Output of a DFT surrogate for known or invented materials (not calculations).

Crystal & Symmetry & System & Theory & Remark & Result \\
\hline
1L-WSi$_2$N$_4$ on an indium (001) electrode & - & - & ML-r2SCAN+rVV10 with HSE06 band edges & this method failed a lab check & Φ$_{Bn}$ 0.88 eV \\
Al$_3$Li$_2$PtZr$_3$ & P-62m, hexagonal & - & ML-PBEsol with spin–orbit coupling & - & electron-phonon resistivity at 300 K 63 μΩ cm \\
glassy GeO$_2$-Al$_2$O$_3$-B$_2$O$_3$ (24.8 mol% Al$_2$O$_3$ and 9.4 mol% B$_2$O$_3$, balance GeO$_2$) & - & - & ML-r2SCAN+rVV10 & a learned potential made the glass & mass density 3.49 g/cc \\
B & Pm-3n, cubic & - & ML-r²SCAN & - & direction-averaged coefficient of linear thermal expansion (CLTE) at 300 K 2.6 ppm/K \\
amorphous Pr0.5Sn0.5O1.29N0.14 on GaN & - & - & ML-r2SCAN with hybrid band edges & a learned potential made the glass; this method failed a lab check; 4f levels left out & conduction-band offset ΔE$_c$ (Pr$_{0.5}$Sn$_{0.5}$O$_{1.29}$N$_{0.14}$ minus GaN) 0.05 eV \\
MgBrF & P4/nmm, tetragonal & - & ML-r2SCAN+rVV10 & - & conduction-band effective mass 0.36 mₑ \\
SrPbBi2TiNb2O12 & I4mm & - & ML-DD-r2SCANH with spin-orbit coupling & - & predicted VBM–CBM gap 2.86 eV \\
Pt$_3$Pd$_3$IrCoLa$_{12}$ & R3m, rhombohedral & - & ML-HSE & - & predicted VBM–CBM gap 0.00 eV \\
a-SiO$_2$/a-HfO$_2$ (Zr oxide layer, 3.6×10¹⁴ cations cm⁻²) & - & - & ML-r²SCAN & a learned potential made the glass; this method failed a lab check; the HfO2 is largely crystalline & ΔV$_T$ -0.091 V \\
Hg$_4$CuS$_5$ & P3m1, trigonal & (0001) surface & ML-BEEF-vdW, on RPBE's structures & - & BEEF-vdW oxygen adsorption energy E$_{ads}$ 1.94 eV \\
Ni2RhPo2 & Immm & - & ML-r2SCAN+rVV10 & - & formation energy per atom 0.04 eV atom⁻¹ \\
BiInSe3 & R3m & Tb on Bi's site, in the growth that favours it most & ML-r2SCAN+rVV10 with HSE06 band edges & further charges may be stable & defect formation enthalpy with the Fermi energy at midgap 0.25 eV \\
YGaCu & P-62m & - & ML-r²SCAN & - & bulk elastic modulus 91 GPa \\
Ba2CeSe4 & P21/m & (010) surface, from the bulk band edges & ML-HSE & - & IP 5.50 eV \\
In$_3$CuSe$_5$ & P1, triclinic & - & ML-r2SCAN+rVV10 & - & conduction-band effective mass 0.112 mₑ \\
YLa$_3$Si$_4$O$_{14}$ & P1, triclinic & - & ML-HSE & - & predicted VBM–CBM gap 6.69 eV \\
strontium stannate/KTa$_x$Nb$_{1-x}$O$_3$ (x = 0.25), pseudomorphic on LaSc$_{0.25}$In$_{0.75}$O$_3$(001) & - & - & an ML model of a dielectric-dependent hybrid with spin–orbit coupling & this method failed a lab check & VBO (SrSnO$_3$ relative to KTa$_{0.25}$Nb$_{0.75}$O$_3$) -0.69 eV \\
SnSbSeSF & R-3m, rhombohedral & - & ML-r2SCAN+rVV10 & - & formation energy per atom -0.88 eV atom⁻¹ \\
GaInAuLa & P2/m, monoclinic & - & ML-r²SCAN & - & predicted VBM–CBM gap 0.00 eV \\
Mg$_3$RuLa$_3$ & C2/m, monoclinic & (001) surface & ML-r²SCAN & - & r2SCAN E$_{ad}$(CH$_3$) 0.10 eV \\
CrFeF$_6$ & R-3, rhombohedral & - & ML-r2SCAN+U & without LO-TO splitting & highest-frequency Γ mode without LO–TO splitting 617 cm-1 \\
glassy Ge$_{25}$S$_{22}$Se$_{53}$ & - & - & ML-r2SCAN with HSE06's shift & a learned potential made the glass; this method failed a lab check & predicted optical gap E$_{opt}$ from Tauc extrapolation 1.90 eV \\
TaCu$_5$O$_6$ & C2/m, monoclinic & - & ML-r2SCAN+U and HSE06 & - & static dielectric constant κ 16.8 \\
Sn$_2$Zn$_2$SbP$_3$ & P222$_1$, orthorhombic & W$_{\mathrm{Sb}}$ & ML-HSE & further charges may be stable & (+1/0) donor level above the valence band 0.24 eV \\
Pd$_3$Rh$_3$V$_2$ & Cmc2$_1$, orthorhombic & - & ML-r²SCAN & - & formation energy per atom -0.30 eV atom⁻¹ \\
AlN$_2$H$_5$F$_2$ & P2$_1$/c, monoclinic & - & ML-r2SCAN+rVV10 & - & conduction-band effective mass 0.50 mₑ \\
BeCsCl$_3$ & C2/m, monoclinic & - & ML-r2SCAN+rVV10 & - & hole mass 5.5 mₑ \\
kesterite SnZnCuAgSe$_4$ & - & Ni$_{\mathrm{Sn}}$ & ML-r2SCAN+rVV10 with HSE06 band edges & further charges may be stable & (0/-1) acceptor level above the valence band 0.34 eV \\
Sr$_3$AsIN$_6$ & Ama2, orthorhombic & - & ML-r²SCAN & without LO-TO splitting & highest-frequency Γ mode without LO–TO splitting 1284 cm-1 \\
Pt$_3$Rb$_2$Se$_4$ & Fmmm, orthorhombic & (001) surface, from the bulk band edges & ML-HSE & - & IP 3.96 eV \\
manganese monosilicide/gallium arsenide (110) interface & - & - & ML-r²SCAN & - & interfacial energy σ 2.20 J/m^2 \\
YAl$_x$Sc$_{1-x}$O$_3$ (x = 0.5)/Na$_x$Ag$_{1-x}$SbO$_3$ (x = 0.5), pseudomorphic on LSAT(001) & - & - & an ML model of a dielectric-dependent hybrid with spin–orbit coupling & this method failed a lab check & CBO (Na$_{0.5}$Ag$_{0.5}$SbO$_3$ relative to YAl$_{0.5}$Sc$_{0.5}$O$_3$) -4.04 eV \\